Output of a DFT surrogate (not first-principles results):

With ML-r2SCAN meta-GGA, we obtain for the SiGe(001)/Ti3Ir interface a γ_int of 0.13 J/m^2.

With ML-r2SCAN meta-GGA, we obtain for the In2AsP(110)/Zn interface a γ_int of 0.58 J/m^2.

Calculations on the Ge(110)/TiNi interface with ML-r2SCAN meta-GGA yield a γ_int of 0.15 J/m^2.

With ML-r2SCAN meta-GGA, we obtain for HfRu on SiGe(001) a γ_int of 1.05 J/m^2.

Calculations on TiN on CdSe(0001) with ML-r2SCAN meta-GGA yield a γ_int of 1.10 J/m^2.

Calculations on the CdS(000-1)/K interface with ML-r2SCAN meta-GGA yield a γ_int of -1.99 J/m^2.

Calculations on the O-terminated diamond(001)/Sc3In interface with ML-r2SCAN meta-GGA yield a γ_int of -6.83 J/m^2.

With ML-r2SCAN meta-GGA, we obtain for PtIn2 on 6H-SiC(0001) a γ_int of 1.74 J/m^2.

Calculations on IrGa on CdSe(000-1) with ML-r2SCAN meta-GGA yield a γ_int of 0.73 J/m^2.

Calculations on YGa on CdZnTe2(001) with ML-r2SCAN meta-GGA yield a γ_int of -0.70 J/m^2.

With ML-r2SCAN meta-GGA, we obtain for the H-terminated diamond(110)/CaSi interface a γ_int of -0.19 J/m^2.

With ML-r2SCAN meta-GGA, we obtain for the In2AsP(001)/Ni3Sb interface a γ_int of 0.52 J/m^2.

Calculations on YIn on ZnS(001) with ML-r2SCAN meta-GGA yield a γ_int of -1.64 J/m^2.

Calculations on Hf3Si2 on InP(001) with ML-r2SCAN meta-GGA yield a γ_int of 0.11 J/m^2.

With ML-r2SCAN meta-GGA, we obtain for the Si(110)/PdSb interface, with La segregated at the interface a γ_int of 0.07 J/m^2.

Calculations on the InGaP2(001)/Ti3Ir interface with ML-r2SCAN meta-GGA yield a γ_int of -0.41 J/m^2.

With ML-r2SCAN meta-GGA, we obtain for TiRh3 on 4H-SiC(0001) a γ_int of 0.73 J/m^2.

Calculations on the Ga2AsSb(001)/Ti2N interface with ML-r2SCAN meta-GGA yield a γ_int of 0.86 J/m^2.

Calculations on Cu on AlAs(110) with ML-r2SCAN meta-GGA yield a γ_int of 1.20 J/m^2.

With ML-r2SCAN meta-GGA, we obtain for the CdSe(10-10)/PdAs2 interface a γ_int of 0.95 J/m^2.

With ML-r2SCAN meta-GGA, we obtain for the F-terminated diamond(111)/HfSi interface a γ_int of -3.86 J/m^2.

Calculations on the GaN(0001)/Hf4CuSi4 interface with ML-r2SCAN meta-GGA yield a γ_int of 0.11 J/m^2.

With ML-r2SCAN meta-GGA, we obtain for the GaAs(110)/CaSi interface a γ_int of -0.55 J/m^2.

With ML-r2SCAN meta-GGA, we obtain for the F-terminated diamond(111)/Au3Zn interface a γ_int of -4.96 J/m^2.

With ML-r2SCAN meta-GGA, we obtain for the BAs(001)/TaGe2 interface a γ_int of 1.32 J/m^2.

With ML-r2SCAN meta-GGA, we obtain for the H-terminated diamond(001)/Pt3Sn interface a γ_int of 1.46 J/m^2.

Calculations on the Ga2AsSb(110)/TiAl interface with ML-r2SCAN meta-GGA yield a γ_int of 0.52 J/m^2.

Calculations on K on ZnSe(001) with ML-r2SCAN meta-GGA yield a γ_int of -1.94 J/m^2.

With ML-r2SCAN meta-GGA, we obtain for the SiGe(001)/V3Ge interface a γ_int of 1.00 J/m^2.

With ML-r2SCAN meta-GGA, we obtain for YSn3 on Ga2AsP(001) a γ_int of 0.07 J/m^2.

With ML-r2SCAN meta-GGA, we obtain for the O-terminated diamond(111)/Ir interface a γ_int of 0.42 J/m^2.

With ML-r2SCAN meta-GGA, we obtain for Pd2As on 6H-SiC(000-1) a γ_int of 1.02 J/m^2.